At the ML-r²SCAN+rVV10 with HSE06 band edges level, a substitutional Al impurity at the Sn site in Ag1 Cu1 Sn1 Te4 Zn1 (I-4) (remark: further charges may be stable) shows a (0/-) CTL below the CBM of 0.38 eV. According to ML-HSE06, a Ba monovacancy in Au2 Ba1 Se4 Sn1 (P21/m) (remark: further charges may be stable) has a (0/-) CTL below the CBM of 1.16 eV.